Estimates for ideal, clean interfaces

| Crystal | Method | Remark | Work of separation W_sep [J m-2] |
|---|---|---|---|
| cubic boron phosphide (100) with a half-Heusler HoNiSb (110) overlayer | ML-estimated r2SCAN+rVV10 | - | 2.4 |
| β-Ta2N (11-2-1) with a hexagonal palladium silicide (11-21) overlayer | ML-estimated r2SCAN+rVV10 | - | 3.6 |
| rhombohedral PdCoO2 (0001) with a cubic YZn (100) overlayer | ML-estimated r2SCAN+rVV10 | - | 6.17 |
| trigonal tantalum hemicarbide (0001) with a cubic yttrium dodecaboride (100) overlayer | ML-estimated r2SCAN+rVV10 | - | 5.26 |
| cubic rubidium auride oxide (110) with an orthorhombic strontium pyrotantalate (010) overlayer | ML-estimated r2SCAN+rVV10 | - | 0.53 |
| I4/mmm In(001) on P63/mmc InGaO3(10-12) | ML-estimated r2SCAN+rVV10 | this method failed a lab check: work of separation | 1.2 |
| CuZn (110) bonded to Si-terminated pentamolybdenum trisilicide (110) | ML-estimated r2SCAN+rVV10 | this method has passed no lab check, and failed one on pairs that react | 2.59 |
| Pm-3m LaPd3(110) on Fd-3m Lu2Ti2O7(110) | ML-estimated r2SCAN+rVV10 | this method failed a lab check: work of separation | 1.4 |